Surrogate-model predictions

According to surrogate r2SCAN+rVV10, the cubic SrF₂(111)/tetragonal BaHfN₂(001) interface has a work of separation of 0.4 J/m². According to surrogate r2SCAN+rVV10, the monoclinic Ni₅Ge₃(110)/orthorhombic Pd₇Se₄(010) interface has a work of separation of 2.79 J/m². According to surrogate r2SCAN+rVV10, the tetragonal CuGaSe₂(101)/rhombohedral CuAlO₂(011̄2) interface has a work of separation of 0.76 J/m². According to surrogate r2SCAN+rVV10, the hexagonal Ru(0001)/cubic HfB₁₂(111) interface has a work of separation of 5.93 J/m². At the surrogate r2SCAN+rVV10 level, the K(110)/LiNbO₃(112̄0) interface (remark: this method failed a lab check: a work of adhesion's change between two substrates) shows a work of separation of 0.91 J/m². According to surrogate r2SCAN+rVV10, R-3m TlBiTe2(0001) on R-3c Ga2O3(10-11) has a work of separation of 0.56 J/m². According to surrogate r2SCAN+rVV10, the β-Ta₂N(101̄0)/trigonal SnS₂(0001) interface (remark: this method failed a lab check: work of separation) has a work of separation of 2.53 J/m². At the surrogate r2SCAN+rVV10 level, the trigonal SrMg₂As₂(0001)/cubic AgCl(100) interface shows a work of separation of 1.07 J/m². According to surrogate r2SCAN+rVV10, the orthorhombic ZrGe₂(010)/cubic RuSi(100) interface (remark: this method failed a lab check: work of separation) has a work of separation of 3.12 J/m². According to surrogate r2SCAN+rVV10, the tetragonal MnIr(110)/cubic BaZrO₃(100) interface (remark: this method failed a lab check: work of separation) has a work of separation of 1.64 J/m². At the surrogate r2SCAN+rVV10 level, the cubic NiMnSb(100)/hexagonal YSi₂(112̄0) interface shows a work of separation of 2.74 J/m². According to surrogate r2SCAN+rVV10, Imm2 Cu2GeTe3(010) on P63/mmc Mo2GaC(10-10) has a work of separation of 0.93 J/m². At the surrogate r2SCAN+rVV10 level, the hexagonal MnSb(101̄1)/monoclinic Cu₆Sn₅(100) interface shows a work of separation of 1.67 J/m². According to surrogate r2SCAN+rVV10, the body-centered cubic K(110)/rhombohedral Ga₂O₃(011̄2) interface (remark: this method failed a lab check: work of separation) has a work of separation of 0.94 J/m². At the surrogate r2SCAN+rVV10 level, the orthorhombic GeAsSe(001)/inverse perovskite K₃AuO(100) interface shows a work of separation of 0.48 J/m². According to surrogate r2SCAN+rVV10, the rhombohedral LiPb(101̄1)/orthorhombic Ru₂Si(010) interface has a work of separation of 2.12 J/m². At the surrogate r2SCAN+rVV10 level, the face-centered cubic Ac(111)/hexagonal ZrB₂(101̄1) interface shows a work of separation of 2.31 J/m². At the surrogate r2SCAN+rVV10 level, the bct In(001)/hexagonal CuS(0001) interface shows a work of separation of 1.1 J/m². According to surrogate r2SCAN+rVV10, the orthorhombic CrB(111)/tetragonal TaTe₄(100) interface has a work of separation of 1.01 J/m². According to surrogate r2SCAN+rVV10, the tetragonal Ni₃P(110)/rhombohedral Sb(0001) interface has a work of separation of 1.18 J/m². According to surrogate r2SCAN+rVV10, the TaN(112̄0) [P6̄2m]/delafossite PtCoO₂(011̄2) interface has a work of separation of 2.37 J/m². At the surrogate r2SCAN+rVV10 level, P63/mmc Lu(0001) on Amm2 KNbO3(100) (remark: this method failed a lab check: work of separation) shows a work of separation of 1 J/m². According to surrogate r2SCAN+rVV10, the cubic ScAl₃(100)/cubic HoTe(100) interface has a work of separation of 1.27 J/m². At the surrogate r2SCAN+rVV10 level, the L12 TmIn₃(111)/B2 PrHg(111) interface shows a work of separation of 1.87 J/m².